Predictions of a model fitted to DFT for known or invented materials (not calculations)

With ML-r2SCAN+rVV10, we obtain for Co2Ge3SeS11 (Imma) (at 300 K) a lattice thermal conductivity κ_pure of isotopically pure material of 5.9 W/mK. With ML-r2SCAN+U, we obtain for Mn2AlSn2BO8 (Pnma) (at 300 K) a lattice thermal conductivity κ_pure of isotopically pure material of 2.80 W/mK. With ML-r2SCAN, we obtain for Mg2InO5La (P2/m) (temperature: 300) a directionally averaged lattice thermal conductivity κ_l at room temperature for a monoisotopic composition (Peierls–Boltzmann equation, r2SCAN) of 4.3 W/mK. With ML-r2SCAN, we obtain for Ba2SrMgTa2O9 (P-3m1) (at 300 K) a lattice thermal conductivity κ_pure of isotopically pure material of 4.1 W/mK.